# Properties predicted by machine learning for materials that may not exist (not simulated directly)

* Mg on top of GaAs (001): ML-r2SCAN energy per unit interface area -0.2 J/m2
* amorphous Mo90B10: ML-r2SCAN (remark: a learned potential made the glass; the modulus is about 15% above a fully relaxed glass's) Young's modulus of elasticity 184 GPa
* YRh5 on top of AlAs (110): ML-r2SCAN energy per unit interface area -0.7 J/m2
* CsGaP2O7 (P2_1/c, monoclinic), (0 0 1) slab, from the bulk band edges: ML-r²SCAN+U ionization potential 7.4 eV
* fcc Al (111) deposited on cubic BaSnO3 (100), fit 2: ML-r²SCAN+rVV10 (remark: this method failed a lab check) work of separation 2.1 J/m2
* NaCa3GaAs2Te2 (P-1, triclinic): ML-r²SCAN+rVV10 estimated electronic band gap 1.5 eV
* Ba2SrNbF11 (P-4m2, tetragonal): ML-r2SCAN high-frequency dielectric constant ε∞ 2.4
* interface of Si1−xGex (x = 0.15625) with Si1−xGex (x = 0.3125), coherently strained to (001)-oriented Si0.5Ge0.5: ML-HSE06 + SOC (remark: this method failed a lab check) VBO (Si0.84375Ge0.15625 − Si0.6875Ge0.3125) -0.1 eV